{"compound": "1L-BiOCl contacted by ZrC(100)", "method": "ML-r2SCAN+rVV10", "unrelaxed work of separation W_sep [J m⁻²]": 0.4}
{"compound": "rhombohedral V4PS8", "space_group": "R3m", "system": "sulfur vacancy (v_S) diffusion, path: the easiest", "method": "ML-r2SCAN on a learned potential's paths", "diffusion barrier [eV]": 1.1}
{"compound": "a-Al21.5Si7.7B6.5Y2.7O61.5", "method": "ML-r2SCAN with HSE06's shift", "remark": "a learned potential made the glass; this method failed a lab check", "estimated E_Tauc [eV]": 6.4}
{"compound": "monolayer MoS2 on Ru(10-10)", "method": "ML-r2SCAN+rVV10 with HSE06 band edges", "remark": "this method failed a lab check", "n-type Schottky barrier height [eV]": 0.8}
{"compound": "tetragonal Ba2SrGe2(213) slab", "space_group": "I4/mmm", "method": "ML-r²SCAN", "r2SCAN-calculated sulfur adsorption energy ΔE_S [eV]": -2.8}
{"compound": "Rb2YAcS4", "space_group": "P2/m", "method": "ML-r2SCAN+rVV10", "ΔEf [eV per atom]": -2.2}
{"compound": "KTaxSb1−xO3 (x = 0.5)/PbHfO3, pseudomorphic on LaScO3(001)", "method": "an ML model of a dielectric-dependent hybrid + spin-orbit coupling", "remark": "this method failed a lab check", "barrier height for electrons going from the first layer to the second layer [eV]": -0.1}
{"compound": "tetragonal Ga3Ni4Mn", "space_group": "P4/mmm", "method": "ML-r²SCAN", "estimated Eg [eV]": 0.0}
{"compound": "amorphous Si50Mg29Sr21 oxide", "method": "ML-HSE", "remark": "a learned potential made the glass", "estimated band gap (tail states included) [eV]": 5.4}
{"compound": "1L-SnO contacted by NbS2", "method": "ML-r2SCAN+rVV10", "unrelaxed work of separation W_sep [J m⁻²]": 0.3}
{"compound": "monoclinic Al6Zn5Se14(010) slab", "space_group": "P21/c", "system": "from the bulk band edges", "method": "ML-HSE", "VBM depth below vacuum [eV]": 6.6}
{"compound": "P-3m1 Ag2F(10-10) on F-43m InAs(111)A, fit 3", "method": "ML-r2SCAN+rVV10", "remark": "this method failed a lab check", "work of separation [J m⁻²]": 1.5}